# Values estimated by a neural network for materials that may not exist (not simulated directly)

We ran ML-r2SCAN with HSE06's shift on amorphous Zr₀.₄₆Sr₀.₃₃Al₀.₂₁O₁.₅₆₅ (remark: a learned potential made the glass; this method failed a lab check) and found that its estimated Tauc optical gap is 5.35 eV.
When CsO₁₄Rb₃Sr₂Ta₄ in I4/mmm, no. 139 is calculated with ML-r2SCAN meta-GGA, the formation energy per atom is -2.97 eV atom⁻¹.
We ran ML-r2SCAN meta-GGA on Sr3Al3NbSi2O14 in P321 and found that its directionally averaged lattice thermal conductivity κ_l at 300 K for a monoisotopic composition (Peierls–Boltzmann equation, r2SCAN) is 2.76 W/m·K.
We ran an ML model of the study of adsorption in HSE06+D4 (starting from r2SCAN's structures) on AlNi₂Ti₂(101) surface in P4₂/mnm, no. 136 and found that its HSE06+D4 adsorption energy of nitrogen is -2.28 eV.